About these data: all values are estimated by a machine-learned model of the named method and are neither calculated nor measured. Some random noise has been added.

Property: association energy (neutral pair from neutral constituents, > 0 is attractive); system: a ruthenium–bromine defect pair (Ru_Ge–Br_Si) in zinc blende Si0.5Ge0.5 (alloy in an ordered configuration); surrogate HSE06 value: 2.05 eV.
The surrogate HSE06 result for the binding energy (positive if they attract) (between neutral defects) of interstitial C next to interstitial Ni in zinc-blende SiGe (F-43m, an ordered alloy) is 1.2 eV.
As for Bi at a site normally held by Si at the interface that Si(110) forms with Os (remark: an idealized interface), the segregation energy (final minus initial energy as the dopant leaves the semiconductor interior for the best interface site) with surrogate r2SCAN comes out at -0.4 eV.
For the (As_O + Sb_O) complex in beta-Ga2O3 (C2/m, No. 12), surrogate HSE06 gives the pairing energy for neutral pair from neutral constituents (> 0 is attractive) as -0.1 eV.
Property: E_bind for neutral pair from neutral constituents (energy released on pairing); system: vanadium in an interstitial position paired with Ti at a substitutional site in α-Ge; surrogate HSE06 value: about 1.6 eV.
Note that the surrogate HSE06 capture energy (drop in energy on adding one neutral interstitial to the neutral cluster) for the Au interstitial trapped by a single Si3V defect in germanium is 5.2 eV.
For the a-HfTiO4/Si(001) interface with Be on the Si sublattice (remark: an idealized interface; a learned potential made the glass), surrogate r2SCAN gives the dopant segregation energy (best interface site relative to the semiconductor interior, negative if the interface is preferred) as -0.84 eV.
For the sodium–sulfur complex (Na(i)–S(i)) in beta-Si3N4, surrogate HSE06 gives the association energy (neutral defects, positive = bound) as about 3.6 eV.
The pairing energy for neutral defects (positive if bound) that surrogate HSE06 assigns to vanadium on Ge's site next to interstitial Cu in diamond-cubic Ge (Fd-3m) is 1.01 eV.
The relaxed separation energy per unit area that surrogate r²SCAN+rVV10 assigns to TiN(001) deposited over an amount of B equivalent to 0.35 ML on ZrO2(100) (polar orthorhombic hafnia type) (remark: this method failed a lab check: a work of adhesion's change between two substrates) is 2.42 J/m^2.
Using surrogate HSE06, we find that the binding energy (neutral defects, positive if bound) for Y on Ga's site next to interstitial Fe in InGaZnO4 (P2/m, an ordered alloy) is 0.3 eV.
The surrogate r2SCAN number for the separation energy per unit area (after relaxation, impurity kept on the side that minimizes the energy) of the Bi(0001)/ruthenium diboride-structured RuB2(110) interface with P at 7.6 atoms per nm² (remark: not checked against measurements) is about 0.3 J/m^2.
[surrogate HSE06] The pair binding energy for neutral pair from neutral constituents (positive means attraction) for Ag on Ga's site next to Ba on Ga's site in CuAu-I ordered InGaAs2 (P-4m2, an ordered alloy) is 0.6 eV.
Applied to an overlayer of Rh(111) on rutile-structured IrO2(101) with S at 0.40 monolayer coverage at the buried interface (remark: not checked against measurements), surrogate r2SCAN gives the work of separation (relaxed separated slabs minus the joined interface, per unit area, with the impurity on its preferred side) as about 0.8 J/m^2.
